Estimates, from a fitted model

# ML-estimated band gap [eV]; ML-estimated volume per atom [Å³]; ML-estimated melting point [K]
P-1 ZnP4 1.10 18.55 1088
TeI2 (#12) 1.47 40.1 552
Sb2S0.08Se2.92 1.15 27.0 841
Pb0.996I0.0266Cl0.0014O0.976 2.44 20.1 1120
CsZn4Sc5Se12 1.56 24.5 1551
La8Sb2Te15 0.47 32.2 1597
K15Rb3Sc2S12 2.96 31.2 1157
Ca3Mg5NbCd3N9 2.36 13.64 1585